Machine-learning estimates, not calculations

Task: estimate the ML-HSE06 result for W occupying one Ge site as a nearest neighbour of Si substituting for Ge in tetragonal GeO2 (remark: shallow levels aren't counted).
Answer: +1/0 charge-state transition energy above the VBM 3.35 eV

Q: What does ML-HSE06 give for the Zn_Ga-Cl_i pair in wurtzite GaN (remark: shallow levels aren't counted)?
A: The +1/0 thermodynamic level (from VBM) is 0.02 eV.

Q: What does estimated HSE06 give for one Cl atom in place of a host O atom in the first coordination shell of Be occupying one Al site in alpha-Al2O3 (remark: shallow levels aren't counted)?
A: The (+2/+1) level measured from the valence band maximum is 0.79 eV.

Task: estimate the surrogate HSE06 result for the nearest-neighbour pair of Ba on the Zr sublattice and one W atom in place of a host Zr atom in m-ZrO2 (remark: shallow levels aren't counted).
Answer: -1/-2 charge-state transition energy above the VBM 3.99 eV

Task: estimate the ML-estimated HSE06 result for substitutional Ti on the Hf site with H at an interstitial site as its nearest neighbour in HfO2 in Pca21 (remark: shallow levels aren't counted).
Answer: E(0/-2) − E_VBM 4.29 eV

Task: estimate the ML-estimated HSE06 result for K on Zn's site next to N on O's site in wurtzite ZnO (remark: shallow levels aren't counted).
Answer: position of the +4/+3 level above the VBM 0.42 eV

Task: estimate the surrogate HSE06 result for a complex of a P_Si substitution and a Cu atom at an interstitial site in diamond cubic Si in Fd-3m (remark: shallow levels aren't counted).
Answer: ε(+2/+1) referenced to the valence band edge 0.53 eV

Q: What does surrogate HSE06 give for an Al_B substitution paired with O in place of one N atom in h-BN in P63/mmc (remark: shallow levels aren't counted)?
A: The position of the 0/-1 level above the VBM is 3.9 eV.

Task: estimate the ML-estimated HSE06 result for the La_Zr-Ta_Zr complex in HfZrO4 in Pc (an ordered alloy) (remark: shallow levels aren't counted).
Answer: ε(0/-1) above the valence band maximum 4.86 eV

Q: What does surrogate HSE06 give for a nitrogen atom occupying an oxygen site paired with a silicon atom occupying a tin site in rutile SnO2 (remark: shallow levels aren't counted)?
A: The thermodynamic charge transition level (+5/+4) from the valence band is 0.52 eV.

Task: estimate the ML-predicted HSE06 result for silver in place of one silicon atom next to a Na_i interstitial in α-quartz SiO2 (remark: shallow levels aren't counted).
Answer: ε(+1/0) − E_V 0.77 eV

Task: estimate the ML-HSE06 result for the 1NN complex of a single As atom replacing C with Sb on the C sublattice in diamond (remark: shallow levels aren't counted).
Answer: transition level for +2/+1 relative to the VBM 3.24 eV